Note: every value here is a machine-learned estimate of the named method's result; none was calculated or measured. Some random noise has been added.

Checked the ML-estimated r2SCAN segregation energy per atom (most stable interface position minus a position inside the semiconductor) for Be occupying one Si site at the interface between Ni3Ge and Si(110) (remark: an idealized interface) and got -1.96 eV.
Going by ML-estimated HSE06, the neutral-pair binding energy (positive when the pair is more stable than its separate neutral parts) for one H atom in place of a host O atom and N occupying one O site on neighbouring sites in SnO (P4/nmm) should be 0.5 eV.
The trap binding energy (last interstitial only, all species neutral, positive if trapped) for an extra Ti atom between lattice sites bound to a vacancy with four S on neighbouring lattice sites in germanium, according to ML-estimated HSE06, is about 2.3 eV.
The ML-estimated r2SCAN data give the relaxed interfacial work of separation for a layer of Ba(110) on a substrate of MgSiN2(100) (β-NaFeO2 structure) with H at a coverage of 1.33 ML sandwiched between them (remark: not checked against measurements) as about 1.2 J/m².
System: Ag(111) on HfO2(101) (tetragonal zirconia structure) with C at a coverage of 2/3 ML between them (remark: not checked against measurements); functional: ML-estimated r2SCAN; relaxed work of separation (cost per unit area of detaching the film, with the impurity on the more favourable face): about 0.2 J/m².
For an overlayer of Os(0001) on rutile-type GeO2(110) with 4.2e14 atoms/cm² of H at the buried interface (remark: not checked against measurements), we find the ML-estimated r2SCAN relaxed work of separation (impurity left on the energetically preferred surface) to be 0.26 J/m².
The short answer is that the ML-estimated HSE06 total association energy (energy released when the vacancy and all dopants come together, all species neutral) for a single PBe2V defect in silicon is about 4.6 eV.
The ML-estimated HSE06 prediction for the defect binding energy (pair and separate parts all uncharged, positive means bound) of the first-neighbour pair formed by a single Ga atom replacing Si and an interstitial Au atom in Si is 1.19 eV.
ML-estimated r2SCAN+rVV10 | an interface holding 0.56 ML of C between Cr(110) and YSi(111) (CrB structure) (remark: this method has passed no lab check, and failed one on pairs that react) | interfacial work of separation (both surfaces relaxed, impurity retained by the one that binds it more strongly) | 2.6 J/m2
The relaxed work of adhesion that ML-estimated r2SCAN assigns to K2NiF4-type Sr2TiO4(001) covered first with 10.7 atoms of B per square nanometre and then with Rh(111) (remark: not checked against measurements) is about 2.25 J/m2.
System: a pair of adjacent defects in monolayer MoS2 comprising the La-on-Mo substitution and the Zr_Mo substitutional defect; functional: ML-estimated HSE06; binding energy (cost of moving the two defects far apart, all species neutral): 0.5 eV.
The ML-estimated HSE06 number for the complex binding energy (sum of the two neutral formation energies minus that of the neutral pair) of the nearest-neighbour configuration of substitutional Bi on the O site and Na on the Sr sublattice in SrTiO3 (I4/mcm) is 3.1 eV.
